In place of calculations or measurements, all entries below give a machine-learned model's estimate of what the named method would yield. Some random noise has been added.

Q: What is the ML-HSE06 association energy (energy released on pairing, with all species neutral) for the nearest-neighbour pair of the Nb-on-Ge substitution and the Au-on-Si substitution in SiGe, ordered as zinc blende (the real alloy is random)? A: 1.6 eV.
The ML-HSE06 number for the neutral binding energy (referenced to the two isolated neutral defects, positive if pairing is favoured) of Sr on a host lattice site next to a single Ru interstitial in Ge (Fd-3m) is about 2.1 eV.
As for substitutional Zr and Ni at an interstitial site in adjacent positions in the silicon lattice, the binding energy (neutral pair relative to its separate neutral parts, positive if bound) with ML-HSE06 comes out at 1.76 eV.
We consider one vanadium atom in an interstitial position and an extra Cu atom between lattice sites side by side in Ge (Fd-3m), for which the ML-HSE06 pair stabilization energy (energy saved by combining two neutral defects into a neutral complex) is 0.87 eV.
The ML-HSE06 value of the defect-pair binding energy (all species neutral, positive for attraction) for a defect pair in SiGe, ordered as zinc blende (the real alloy is random) with Cr on the Ge sublattice next to Na at a site normally held by Si is 1.94 eV.
Method: ML-HSE06; property: neutral-pair binding energy; structure: a defect pair in SiGe, ordered as zinc blende (the real alloy is random) with the Cd-on-Ge substitution next to the P-on-Si substitution; value: about 1.7 eV.
The entry for the H interstitial in the first coordination shell of substitutional Ca on the Ge site in germanium records the ML-HSE06 neutral-state binding energy as about 1.67 eV.
The ML-HSE06 value of the capture energy (drop in energy on adding one neutral interstitial to the neutral cluster) for the Fe interstitial bound to a single Se4V defect in Ge is 1.56 eV.
The neutral-state binding energy that ML-HSE06 assigns to C at a site normally held by Si and the Pt interstitial in adjacent positions in the SiGe, ordered as zinc blende (the real alloy is random) lattice is 0.2 eV.
For the 1NN complex of Pd substituting for Ge with W substituting for Ge in Ge (remark: all defects neutral), the pair binding energy at the ML-HSE06 level of theory is about 0.56 eV.
Going by ML-HSE06, the capture energy (drop in energy on adding one neutral interstitial to the neutral cluster) for interstitial Ag bound to a complex of one vacancy and two S on adjoining lattice sites in Si (Fd-3m) should be 3.46 eV.
ML-HSE06 | the nearest-neighbour configuration of substitutional vanadium on the Ge site and one Zr atom in an interstitial position in SiGe | binding energy (energy released when two neutral defects form a neutral pair) | 2.1 eV
The predicted total association energy (energy released when the vacancy and all dopants come together, all species neutral) for the vacancy-centred C3InV cluster in Si, using ML-HSE06, is 2.74 eV.
